Machine-learning estimates, not calculations

ML-HSE06 run on cubic BAs (F-43m), Ag_B-H_i pair finished: energy gain upon Ag_B(-1) + H_i(0) → Ag_B–H_i(-1) = 1.39 eV
ML-HSE06 run on α-quartz SiO2, nearest-neighbor pair of an oxygen atom at an interstitial site and substitutional cadmium on the silicon sublattice (remark: shallow levels aren't counted) finished: +1/0 ionization level above the VBM = 1.17 eV
surrogate r2SCAN run on Al2O3, As_O + V_O complex in the -1 charge state, corundum finished: long-range migration barrier = 4.78 eV
surrogate r2SCAN run on SrTiO3, interstitial Ge atom [0], tetragonal finished: migration enthalpy = 0.99 eV
estimated HSE06 run on β-Si3N4, Ga occupying one Si site as a nearest neighbour of one Br atom in place of a host N atom finished: E_B (neutral) = 3.7 eV
estimated HSE06 run on diamond cubic Si (Fd-3m), Li interstitial and Sb substituting for Si on neighbouring sites (remark: shallow levels aren't counted) finished: (+2/0) level measured from the valence band maximum = 0.99 eV
estimated HSE06 run on 4H-SiC (P63mc), complex of tellurium at a silicon site and a beryllium interstitial (remark: shallow levels aren't counted) finished: (+2/+1) level measured from the valence band maximum = 2.14 eV
surrogate HSE06 run on rhombohedral LaAlO3 (R-3c), one Sn atom in place of a host La atom directly beside interstitial H finished: binding energy when E_F lies at the conduction band's bottom = 0.61 eV
surrogate HSE06 run on monoclinic HfO2, single Fe atom replacing Hf as a nearest neighbour of the N_i defect (remark: shallow levels aren't counted) finished: thermodynamic +3/+2 level above the valence band = 0.66 eV
ML-HSE06 run on wurtzite AlN, Sn substituting for Al next to Zn at an Al site finished: binding energy of the complex formed via Sn_Al(+1) + Zn_Al(-1) → Sn_Al–Zn_Al(0) = 0.59 eV
ML-predicted HSE06 run on diamond-cubic Ge (Fd-3m), interstitial Na next to interstitial vanadium (V, which isn't a vacancy) finished: complex binding energy for neutral pair from neutral constituents (positive = bound) = 0.47 eV
ML-estimated HSE06 run on zinc-blende GaP, Ta on Ga's site next to interstitial H finished: energy gain upon Ta_Ga(0) + H_i(+1) → Ta_Ga–H_i(+1) = 1.15 eV
ML-estimated r2SCAN run on zinc-blende ZnSe, Se-site Si with an adjacent Se vacancy in the -2 charge state finished: migration barrier = 2.43 eV
ML-HSE06 run on rutile SnO2, Cr_i in the +2 charge state finished: migration barrier = 0.75 eV
ML-estimated HSE06 run on bixbyite Y2O3, nearest-neighbor pair of a W_Y substitution and a Ga atom occupying an Y site finished: stabilization energy of the pair in Ga_Y(0) + W_Y(+3) → Ga_Y–W_Y(+3) = 0.68 eV
estimated HSE06 run on fluorite CaF2, Ga occupying one Ca site as a nearest neighbour of the Mn_i defect finished: binding energy associated with Ga_Ca(0) + Mn_i(0) → Ga_Ca–Mn_i(0) = 1.71 eV
ML-predicted HSE06 run on rutile TiO2 (P42/mnm), Ag on Ti's site next to N on O's site (remark: shallow levels aren't counted) finished: location of ε(+1/-4) above the valence band edge = 1.85 eV
ML-predicted r2SCAN run on GaSb (F-43m), interstitial La atom with charge +3, zinc-blende finished: diffusion barrier = 1.39 eV
ML-HSE06 run on zinc-blende InP (F-43m), nearest-neighbour configuration of Si substituting for P and the Zn-on-In substitution finished: pair binding energy (Si_P(-1) + Zn_In(-1) + 3 h⁺ → Si_P–Zn_In(+1)) = 0.36 eV
ML-predicted HSE06 run on fluorite CeO2, single Ni atom replacing Ce and a single N atom replacing O side by side (remark: shallow levels aren't counted) finished: (+6/+5) level measured from the valence band maximum = 0.01 eV
estimated r2SCAN run on Ni, F_Ni with a neighbouring V_Ni, fcc finished: diffusion barrier = 1.01 eV
estimated HSE06 run on rutile GeO2 (P42/mnm), Fe_Ge-Ta_Ge complex finished: binding energy (positive if they attract) (Fe_Ge(+1) + Ta_Ge(+1) → Fe_Ge–Ta_Ge(+2)) = -0.11 eV
ML-estimated HSE06 run on hexagonal La2O3, N on O's site next to W on La's site (remark: shallow levels aren't counted) finished: transition level above valence band (+1/0) = 3.27 eV
surrogate HSE06 run on monoclinic ZrO2, one Zn atom in place of a host Zr atom and one Mg atom in place of a host Zr atom side by side (remark: shallow levels aren't counted) finished: position of the -2/-4 level above the VBM = 2.07 eV
surrogate r2SCAN run on bixbyite In2O3, vacancy-assisted C on O sites (with V_O) in charge state 0 finished: migration enthalpy = 1.94 eV
estimated HSE06 run on litharge-type SnO, Be on Sn's site next to Hf on Sn's site finished: energy lowering upon pairing, Be_Sn(-1) + Hf_Sn(0) → Be_Sn–Hf_Sn(-1) = 0.14 eV
ML-estimated HSE06 run on β-Ga2O3, K on the Ga sublattice and Hf substituting for Ga on neighbouring sites (remark: shallow levels aren't counted) finished: ε(+2/+1) above the valence band maximum = 0.35 eV
surrogate HSE06 run on zinc-blende ZnTe, N at a site normally held by Te and Fe on the Zn sublattice side by side (remark: shallow levels aren't counted) finished: energy of the 0/-1 transition above the valence band top = 0.48 eV
ML-r2SCAN run on wurtzite ZnO, diffusing Sn interstitials [0] finished: rate-limiting migration barrier = 0.85 eV
surrogate r2SCAN run on TiSi2, substitutional Se on the Ti sublattice diffusing with a Ti vacancy, C54 finished: migration enthalpy = 4.17 eV
ML-HSE06 run on diamond, P_C-Pt_C pair (remark: shallow levels aren't counted) finished: (+2/+1) level measured from the valence band maximum = 0.11 eV
ML-predicted HSE06 run on bulk 2H-MoS2, nearest-neighbour configuration of a single F interstitial and the H_i defect finished: binding energy (positive if they attract) (F_i(-1) + H_i(+1) → F_i–H_i(0)) = 0.95 eV